Machine-learning estimates, not calculations

When TiO$_{2}$(101) [P4$_{2}$/mnm] covered by AgAlSe$_{2}$(101) is calculated with ML-predicted r2SCAN+rVV10, the separation work is 0.96 J m-2.
When SrF$_{2}$(111) covered by Ta$_{2}$AlC(0001) is calculated with ML-predicted r2SCAN+rVV10 (remark: this method failed a lab check: work of separation), the separation work is 0.66 J m-2.
We ran ML-predicted r2SCAN+rVV10 on Ir$_{3}$Si(101) covered by Ti$_{5}$Se$_{4}$(100) and found that its separation work is 2.25 J m-2.
We ran ML-predicted r2SCAN+rVV10 on Sb$_{2}$Te(0001) covered by Ti$_{5}$Te$_{4}$(100) and found that its separation work is 0.27 J m-2.
We ran ML-predicted r2SCAN+rVV10 on Cu$_{2}$O(110) covered by Cu$_{2}$CdSiTe$_{4}$(001) and found that its separation work is 1.24 J m-2.
When TiGe$_{2}$(010) covered by Au(111) is calculated with ML-predicted r2SCAN+rVV10, the separation work is 2.37 J m-2.
When P4/mmm CoPt(101) on I4/mmm TiAl3(001) is calculated with ML-predicted r2SCAN+rVV10, the separation work is 4.41 J m-2.
We ran ML-predicted r2SCAN+rVV10 on RhSi(110) covered by PtSe$_{2}$(0001) and found that its separation work is 0.82 J m-2.
We ran ML-predicted r2SCAN+rVV10 on Pm-3m LaPd3(110) on P3m1 CuScS2(11-20) (remark: this method failed a lab check: work of separation) and found that its separation work is 1.81 J m-2.
We ran ML-predicted r2SCAN+rVV10 on P213 CoSi(100) on P63/mmc BN(0001) (remark: this method failed a lab check: work of separation) and found that its separation work is 0.43 J m-2.
We ran ML-predicted r2SCAN+rVV10 on Ni$_{2}$In$_{3}$(0001) covered by TiIr$_{3}$(110) and found that its separation work is 3.86 J m-2.
When NiB(111) covered by CoGe$_{2}$(111) is calculated with ML-predicted r2SCAN+rVV10, the separation work is 2.31 J m-2.
We ran ML-predicted r2SCAN+rVV10 on Mo(100) covered by Zr$_{2}$Se(100) and found that its separation work is 3.12 J m-2.
When SnSe(100) [Pnma] covered by RbHoSe$_{2}$(10$\bar{1}$4) is calculated with ML-predicted r2SCAN+rVV10, the separation work is 0.52 J m-2.
We ran ML-predicted r2SCAN+rVV10 on La$_{2}$BiO$_{2}$(103) covered by Fe(110) and found that its separation work is 1.86 J m-2.
When Ni$_{3}$Sn$_{4}$(001) covered by ScAs(100) is calculated with ML-predicted r2SCAN+rVV10, the separation work is 1.34 J m-2.
When P63/mmc Mg(10-11) on I41/amd TiO2(101) is calculated with ML-predicted r2SCAN+rVV10 (remark: this method failed a lab check: work of separation), the separation work is 1.46 J m-2.
When HoNiSb(110) covered by YBO$_{3}$(100) is calculated with ML-predicted r2SCAN+rVV10, the separation work is 1.68 J m-2.
We ran ML-predicted r2SCAN+rVV10 on Pm-3m LaMg(110) on Pmc21 InGaN2(100) [wurtzite (11-20)] (remark: this method failed a lab check: work of separation) and found that its separation work is 2.54 J m-2.
When LaMg$_{3}$(110) covered by V$_{2}$AlC(0001) is calculated with ML-predicted r2SCAN+rVV10, the separation work is 3.02 J m-2.
When LuPO$_{4}$(110) covered by Cu$_{2}$ZnSiS$_{4}$(110) is calculated with ML-predicted r2SCAN+rVV10, the separation work is 0.62 J m-2.
When WC(11$\bar{2}$0) covered by In(110) is calculated with ML-predicted r2SCAN+rVV10, the separation work is 2.44 J m-2.
When ZnIn$_{2}$Se$_{4}$(001) covered by CuS$_{2}$(100) is calculated with ML-predicted r2SCAN+rVV10 (remark: this method failed a lab check: work of separation), the separation work is 0.57 J m-2.
We ran ML-predicted r2SCAN+rVV10 on Pr$_{2}$O$_{2}$S(0001) covered by ZnSe(110) and found that its separation work is 0.5 J m-2.
When the C54-type TiSi$_{2}$(001)/Pt$_{3}$Sn(111) interface is calculated with ML-predicted r2SCAN+rVV10 (remark: this method has passed no lab check, and failed one on pairs that react), the ideal work of separation (W$_{sep}$) is 3.69 J m-2.
We ran ML-predicted r2SCAN+rVV10 on Gd$_{2}$BiO$_{2}$(001) covered by ScB$_{12}$(100) and found that its separation work is 3.11 J m-2.
When HfSiO$_{4}$(100) covered by VP(10$\bar{1}$0) is calculated with ML-predicted r2SCAN+rVV10 (remark: this method failed a lab check: work of separation), the separation work is 0.9 J m-2.
When the SrF$_{2}$(110)/Au(111) interface is calculated with ML-predicted r2SCAN+rVV10 (remark: this method failed a lab check: a work of adhesion's change between two substrates), the ideal work of separation (W$_{sep}$) is 0.43 J m-2.
We ran ML-predicted r2SCAN+rVV10 on Cu(001) on CaCO3(10−14) (calcite structure) (remark: this method failed a lab check: a work of adhesion's change between two substrates) and found that its ideal work of separation (W$_{sep}$) is 0.69 J m-2.
When the WB(110)/Bi(0001) interface is calculated with ML-predicted r2SCAN+rVV10 (remark: this method has passed no lab check, and failed one on pairs that react), the ideal work of separation (W$_{sep}$) is 1.02 J m-2.
We ran ML-predicted r2SCAN+rVV10 on CuBr(110) covered by HfGe$_{2}$(021) (remark: this method failed a lab check: work of separation) and found that its separation work is 0.73 J m-2.
We ran ML-predicted r2SCAN+rVV10 on Ti$_{5}$Al$_{2}$C$_{3}$(0001) covered by GdSb(100) and found that its separation work is 2.88 J m-2.